| Formula | Symmetry | Method | Result |
|---|---|---|---|
| hexagonal UFe3Ni2 | P6/mmm, hexagonal | ML-r2SCAN | predicted E_g 0.00 eV |
| orthorhombic Rb4Li9LuS2O20 | Amm2, orthorhombic | ML-r2SCAN | static relative permittivity 7.7 |